Surrogate-model predictions for known or invented materials

Calculations on the (2-1-13) surface of Ni6Mo10N11 [R3] with ML-r2SCAN meta-GGA yield a γ<sub>surf</sub> of 2.13 J/m^2.
Calculations on the (12-1) surface plane of PrSc<sub>11</sub>Ga<sub>12</sub>N<sub>24</sub> [Pm] with ML-r2SCAN meta-GGA yield a γ<sub>surf</sub> of 1.49 J/m^2.
With ML-HSE06 hybrid DFT, we obtain for the (001) surface of NdUO4 [I41/amd] (from the bulk band edges) (remark: 4f levels left out) a valence band maximum below the vacuum level of 5.67 eV.
With ML-r2SCAN+rVV10, we obtain for bilayer VOCl<sub>3</sub> (remark: this method failed a lab check) a work of separation of 0.172 J/m^2.
With ML-r2SCAN meta-GGA, we obtain for Ta<sub>53</sub>Zr<sub>33</sub>B<sub>14</sub> glass (remark: a learned potential made the glass; the modulus is about 15% above a fully relaxed glass's) an elastic modulus (E) of 116 GPa.
With ML-r2SCAN meta-GGA, we obtain for a solid solution of tin in titanium at a temperature of 700 K a ΔG<sub>seg</sub> at grain boundaries of -0.23 eV.
Calculations on Gd<sub>3</sub>Th<sub>9</sub>Mn<sub>4</sub>Si<sub>20</sub> [P6/mmm] with ML-r2SCAN meta-GGA yield a rigidity modulus of 68 GPa.
Calculations on the interface of Al<sub>0.4375</sub>Ga<sub>0.5625</sub>As<sub>0.5</sub>P<sub>0.5</sub> with Al<sub>0.6875</sub>Ga<sub>0.3125</sub>As, strained to In<sub>0.25</sub>Al<sub>0.75</sub>Sb (001) with ML-HSE06 with spin–orbit coupling (remark: this method failed a lab check) yield a valence-band edge of Al<sub>0.4375</sub>Ga<sub>0.5625</sub>As<sub>0.5</sub>P<sub>0.5</sub> above that of Al<sub>0.6875</sub>Ga<sub>0.3125</sub>As of 0.06 eV.
Calculations on Ir(111) on TeO2(101) (paratellurite structure) with ML-r2SCAN+rVV10 with HSE06 band edges yield an n-SBH of 2.00 eV.
With ML-r2SCAN meta-GGA, we obtain for Co<sub>40</sub>Ni<sub>39</sub>B<sub>21</sub> glass (remark: a learned potential made the glass) a dens. of 8.36 g/cc.
With ML-r2SCAN meta-GGA, we obtain for amorphous SiO2/HfO2 with an oxide layer of 50% Yb and 50% Zr (remark: a learned potential made the glass; this method failed a lab check; the HfO2 is largely crystalline) a ΔVt of -0.148 V.
Calculations on a BaWO<sub>4</sub> (001)/trigonal SiO<sub>2</sub> (10-10) junction with ML-r2SCAN+rVV10 with HSE06 band edges yield a valence-band edge of BaWO<sub>4</sub> above that of SiO<sub>2</sub> of 0.43 eV.
Calculations on amorphous Co84Nb12Zr4 with ML-r2SCAN meta-GGA (remark: a learned potential made the glass) yield a dens. of 8.80 g/cc.
Calculations on W<sub>5</sub>Cr [Cmmm] with ML-r2SCAN meta-GGA yield a formation energy of 0.12 eV/atom.
Calculations on WC (11-20) grown on hexagonal CdS (0001)A with ML-r2SCAN+rVV10 (remark: this method failed a lab check) yield a work of separation of 2.03 J/m^2.
Calculations on Ag<sub>2</sub>TeSe [P1] with ML-r2SCAN+rVV10 yield a rigidity modulus of 9.9 GPa.
Calculations on Ti<sub>2</sub>NbGeC [Cmcm] with ML-r2SCAN meta-GGA yield a r2SCAN plasma frequency of 3.51 eV.
With ML-r2SCAN+rVV10, we obtain for TiAlN<sub>2</sub> (001) [rock salt (100)] grown on Ba<sub>2</sub>ZnO<sub>3</sub> (001) (remark: this method failed a lab check) a work of separation of 1.43 J/m^2.
Calculations on Fr<sub>2</sub>HgO<sub>2</sub> [I4/mmm] with ML-r2SCAN, quasi-harmonic to first order yield a r2SCAN-calculated average linear thermal expansivity at T = 300 K of 24.1 10⁻⁶/K.
Calculations on aluminium antimonate [I-4] with ML-r2SCAN meta-GGA (remark: without LO-TO splitting) yield a highest Γ-point phonon frequency of 943 1/cm.
Calculations on amorphous Si49Al40Ti11 oxide with ML-r2SCAN meta-GGA (remark: a learned potential made the glass) yield an energy of formation per atom of -3.01 eV/atom.
Calculations on MgS0.125Se0.875/GaAs0.0625Sb0.9375 on GaAs(001) with ML-HSE06 with spin–orbit coupling (remark: this method failed a lab check) yield a conduction-band edge of GaAs<sub>0.0625</sub>Sb<sub>0.9375</sub> above that of MgS<sub>0.125</sub>Se<sub>0.875</sub> of -0.20 eV.
Calculations on amorphous SiO<sub>2</sub>-Li<sub>2</sub>O-MgO (molar ratio 78.9:14.3:6.9) with ML-r2SCAN+rVV10 (remark: a learned potential made the glass) yield a dens. of 2.33 g/cc.
Calculations on BaZnSi [P63/mmc] with ML-r2SCAN meta-GGA yield a free-carrier plasma frequency of 1.84 eV.
With ML-r2SCAN meta-GGA, we obtain for Hf and B on each other's sites in TmHf<sub>3</sub>B<sub>8</sub> [P6/mmm] (charge: 0) an energy cost of swapping two nearby atoms of 8.76 eV.
With ML-r2SCAN+rVV10, we obtain for amorphous HfO<sub>2</sub>-Ta<sub>2</sub>O<sub>5</sub>-SiO<sub>2</sub> (molar ratio 66.7:19:14.3) (remark: a learned potential made the glass) a ΔE<sub>form</sub> of -3.39 eV/atom.
With an ML model of a dielectric-dependent hybrid with spin–orbit coupling, we obtain for the interface of Ba<sub>0.5</sub>Sr<sub>0.5</sub>Hf<sub>0.5</sub>Ti<sub>0.5</sub>O<sub>3</sub> with KTaO<sub>3</sub>, strained to SrTiO<sub>3</sub> (001) (remark: this method failed a lab check) a conduction-band edge of KTaO<sub>3</sub> above that of Ba<sub>0.5</sub>Sr<sub>0.5</sub>Hf<sub>0.5</sub>Ti<sub>0.5</sub>O<sub>3</sub> of -0.77 eV.
Calculations on Rb<sub>2</sub>BaCr<sub>3</sub>CoO<sub>8</sub> [P-3m1] with ML-r2SCAN+U yield a rigidity modulus of 60 GPa.
With ML-r2SCAN meta-GGA, we obtain for AuRhSe2 [R-3m] a static dielectric constant ε<sub>0</sub> of 14.0.
With ML-r2SCAN meta-GGA, we obtain for Al<sub>3</sub>Fe<sub>2</sub>CoS<sub>12</sub> [P2<sub>1</sub>/c] (300 K) a lattice thermal conductivity without isotope scattering of 7.6 W m-1 K-1.
Calculations on LiTl<sub>2</sub>TaS<sub>4</sub> [Fddd] with ML-r2SCAN+rVV10 yield an average electron effective mass of 1.14 m0.
Calculations on ScAs on 3C-SiC(001) with ML-r2SCAN meta-GGA yield an energy per unit interface area of 2.31 J/m^2.